Properties predicted by machine learning for possibly hypothetical materials

a-SiO2/(Lu,Te)Ox/a-HfO2 (Lu:Te = 50:50 in the interlayer)
functional: ML-r²SCAN
remark: a learned potential made the glass; this method failed a lab check; the HfO2 is largely crystalline
change in threshold voltage: -0.436 V

a-SiO2/(P,Tl)Ox/a-HfO2 (P:Tl = 50:50 in the interlayer)
functional: ML-r²SCAN
remark: a learned potential made the glass; this method failed a lab check; the HfO2 is largely crystalline
change in threshold voltage: -0.945 V

amorphous SiO2–HfO2 dielectric stack whose neodymium oxide interlayer contains 3.6×10¹⁴ cations per square centimetre
functional: ML-r²SCAN
remark: a learned potential made the glass; this method failed a lab check; the HfO2 is largely crystalline
change in threshold voltage: -0.574 V

a-SiO2/(Nd,V)Ox/a-HfO2 (Nd:V = 75:25 in the interlayer)
functional: ML-r²SCAN
remark: a learned potential made the glass; this method failed a lab check; the HfO2 is largely crystalline
change in threshold voltage: -0.436 V

amorphous SiO2/HfO2 with an oxide layer of 75% Ge and 25% Mo
functional: ML-r²SCAN
remark: a learned potential made the glass; this method failed a lab check; the HfO2 is largely crystalline
change in threshold voltage: -0.145 V

a-SiO2/(Dy,Lu)Ox/a-HfO2 (Dy:Lu = 75:25 in the interlayer)
functional: ML-r²SCAN
remark: a learned potential made the glass; this method failed a lab check; the HfO2 is largely crystalline
change in threshold voltage: -0.346 V

a-SiO2/(Mg,Th)Ox/a-HfO2 (Mg:Th = 50:50 in the interlayer)
functional: ML-r²SCAN
remark: a learned potential made the glass; this method failed a lab check; the HfO2 is largely crystalline
change in threshold voltage: -0.342 V

a-SiO2/(Dy,Rb)Ox/a-HfO2 (Dy:Rb = 75:25 in the interlayer)
functional: ML-r²SCAN
remark: a learned potential made the glass; this method failed a lab check; the HfO2 is largely crystalline
change in threshold voltage: -0.798 V

a-SiO2/(Na,Ti)Ox/a-HfO2 (Na:Ti = 75:25 in the interlayer)
functional: ML-r²SCAN
remark: a learned potential made the glass; this method failed a lab check; the HfO2 is largely crystalline
change in threshold voltage: -1.326 V

a-SiO2/(Ce,Nb)Ox/a-HfO2 (Ce:Nb = 50:50 in the interlayer)
functional: ML-r²SCAN
remark: a learned potential made the glass; this method failed a lab check; the HfO2 is largely crystalline
change in threshold voltage: -0.437 V

a-SiO2/(Ga,Sc)Ox/a-HfO2 (Ga:Sc = 50:50 in the interlayer)
functional: ML-r²SCAN
remark: a learned potential made the glass; this method failed a lab check; the HfO2 is largely crystalline
change in threshold voltage: -0.034 V

a-SiO2/(Ga,Ca)Ox/a-HfO2 (Ga:Ca = 75:25 in the interlayer)
functional: ML-r²SCAN
remark: a learned potential made the glass; this method failed a lab check; the HfO2 is largely crystalline
change in threshold voltage: -0.215 V

SiO2/HfO2 (amorphous, dipole layer: Sc oxide)
functional: ML-r²SCAN
remark: a learned potential made the glass; this method failed a lab check; the HfO2 is largely crystalline
change in threshold voltage: -0.118 V

a-SiO2/(Ti,Y)Ox/a-HfO2 (Ti:Y = 50:50 in the interlayer)
functional: ML-r²SCAN
remark: a learned potential made the glass; this method failed a lab check; the HfO2 is largely crystalline
change in threshold voltage: -0.182 V

a-SiO2/(Ga,Li)Ox/a-HfO2 (Ga:Li = 50:50 in the interlayer)
functional: ML-r²SCAN
remark: a learned potential made the glass; this method failed a lab check; the HfO2 is largely crystalline
change in threshold voltage: -0.529 V

a-SiO2/(V,Li)Ox/a-HfO2 (V:Li = 50:50 in the interlayer)
functional: ML-r²SCAN
remark: a learned potential made the glass; this method failed a lab check; the HfO2 is largely crystalline
change in threshold voltage: -0.703 V